Surrogate-model predictions for real and hypothetical materials

TiRhPtAu (space group I-4m2) was studied in ML-r2SCAN, where its luminous transmittance of a 10 nm thick film equals 12.3 %.